{"formula": "HfCoP(110) slab", "sg": "F-43m, cubic", "xc": "ML-r2SCAN", "surface energy σ [J m-2]": 2.2}